A fitted model's guesses

- Pt$_4$W in I4/m, #87, Pt and W on each other's sites, charge: 0: ML-r²SCAN swap energy ΔE$_{swap}$ for two nearby atoms 1.2 eV
- Cu$_6$Zn$_{10}$Y$_3$Ca$_2$ in P3m1, #156, Zn and Ca on each other's sites, charge: 0: ML-r²SCAN swap energy ΔE$_{swap}$ for two nearby atoms 1.2 eV
- NbMgZn in P4/mbm, #127, Mg and Nb on each other's sites, charge: 0: ML-r²SCAN swap energy ΔE$_{swap}$ for two nearby atoms 1.1 eV
- AuRuTa$_2$ in Fm$\bar{3}$m, #225, Ta and Ru on each other's sites, charge: 0: ML-r²SCAN swap energy ΔE$_{swap}$ for two nearby atoms -0.2 eV
- Mn3HgN in Pm-3m, Mn and N on each other's sites, charge: 0: ML-r²SCAN swap energy ΔE$_{swap}$ for two nearby atoms 7.1 eV
- Mn$_2$YSiP in Cmcm, #63, Mn and Si on each other's sites, charge: 0: ML-r²SCAN swap energy ΔE$_{swap}$ for two nearby atoms 2.5 eV
- Ga$_2$Ca$_5$ in Ibam, #72, Ga and Ca on each other's sites, charge: 0: ML-r²SCAN swap energy ΔE$_{swap}$ for two nearby atoms 2.7 eV
- MgGeN$_2$ in Pna2$_1$, #33, Ge and Mg on each other's sites, charge: 0: ML-r²SCAN swap energy ΔE$_{swap}$ for two nearby atoms 2.4 eV
- VHf$_2$Si$_2$ in P4/mbm, #127, Hf and Si on each other's sites, charge: 0: ML-r²SCAN swap energy ΔE$_{swap}$ for two nearby atoms 4.7 eV
- Na3U2NpN6 in C2/m, Np and U on each other's sites, charge: 0: ML-r²SCAN swap energy ΔE$_{swap}$ for two nearby atoms 0.2 eV
- CdRb$_2$As$_2$O$_7$ in P2$_1$/c, #14, Cd and Rb on each other's sites, charge: 0: ML-r²SCAN swap energy ΔE$_{swap}$ for two nearby atoms 2.0 eV
- Sn$_2$SeS in P2$_1$/m, #11, S and Se on each other's sites, charge: 0: ML-r2SCAN+rVV10 swap energy ΔE$_{swap}$ for two nearby atoms 0.0 eV
- Al$_3$MgSc$_6$ in P2$_1$/m, #11, Mg and Sc on each other's sites, charge: 0: ML-r²SCAN swap energy ΔE$_{swap}$ for two nearby atoms 0.2 eV
- Li$_2$C$_6$H$_2$O$_4$·2H$_2$O in C2/m, #12, Li and H on each other's sites, charge: 0: ML-r²SCAN swap energy ΔE$_{swap}$ for two nearby atoms 0.6 eV
- InPtTh in P$\bar{6}$2m, #189, In and Th on each other's sites, charge: 0: ML-r²SCAN swap energy ΔE$_{swap}$ for two nearby atoms 2.1 eV
- Bi$_2$BaO$_4$ in R$\bar{3}$m, #166, Ba and Bi on each other's sites, charge: 0: ML-r²SCAN swap energy ΔE$_{swap}$ for two nearby atoms 1.7 eV
- InTlTe$_2$ in I$\bar{4}$2d, #122, Tl and In on each other's sites, charge: 0: ML-r2SCAN+rVV10 swap energy ΔE$_{swap}$ for two nearby atoms 1.0 eV
- Ti3WN6 in R3, Ti and N on each other's sites, charge: 0: ML-r²SCAN swap energy ΔE$_{swap}$ for two nearby atoms 6.7 eV
- AlCo$_3$ in Pm$\bar{3}$m, #221, Al and Co on each other's sites, charge: 0: ML-r²SCAN swap energy ΔE$_{swap}$ for two nearby atoms 0.3 eV
- Ca$_7$Ir$_5$ in I4mm, #107, Ir and Ca on each other's sites, charge: 0: ML-r²SCAN swap energy ΔE$_{swap}$ for two nearby atoms 2.9 eV
- NiBiO$_3$ in R$\bar{3}$c, #167, Bi and Ni on each other's sites, charge: 0: ML-r2SCAN+U swap energy ΔE$_{swap}$ for two nearby atoms 2.0 eV
- alpha-W$_2$La$_2$O$_9$, La and W on each other's sites, charge: 0: ML-r²SCAN swap energy ΔE$_{swap}$ for two nearby atoms 4.5 eV
- AgCu$_2$Te$_3$Se$_6$ in Cmcm, #63, Se and Cu on each other's sites, charge: 0: ML-r2SCAN+rVV10 swap energy ΔE$_{swap}$ for two nearby atoms 1.3 eV
- RuSrAu2 in P4mm, Ru and Sr on each other's sites, charge: 0: ML-r²SCAN swap energy ΔE$_{swap}$ for two nearby atoms 3.6 eV
- AlIn$_2$Sb$_3$ in I$\bar{4}$m2, #119, Al and In on each other's sites, charge: 0: ML-r2SCAN+rVV10 swap energy ΔE$_{swap}$ for two nearby atoms 0.0 eV
- MnMoGe in Pnma, #62, Mn and Mo on each other's sites, charge: 0: ML-r²SCAN swap energy ΔE$_{swap}$ for two nearby atoms 0.7 eV
- TlZrS2F in P21/m, Tl and S on each other's sites, charge: 0: ML-r²SCAN swap energy ΔE$_{swap}$ for two nearby atoms 4.0 eV
- CoRuP in P-62m, Ru and Co on each other's sites, charge: 0: ML-r²SCAN swap energy ΔE$_{swap}$ for two nearby atoms 0.6 eV
- MgLi$_2$SiPoSe$_6$ in I$\bar{4}$2m, #121, Li and Mg on each other's sites, charge: 0: ML-r²SCAN swap energy ΔE$_{swap}$ for two nearby atoms 0.2 eV
- AgPt$_5$P in P4/mmm, #123, Ag and Pt on each other's sites, charge: 0: ML-r²SCAN swap energy ΔE$_{swap}$ for two nearby atoms 0.2 eV
- Sr2CeIrO6 in P21/c, Ce and Sr on each other's sites, charge: 0: ML-r²SCAN swap energy ΔE$_{swap}$ for two nearby atoms 0.8 eV
- PbZnK$_2$ in Cmcm, #63, Pb and Zn on each other's sites, charge: 0: ML-r2SCAN+rVV10 swap energy ΔE$_{swap}$ for two nearby atoms 0.7 eV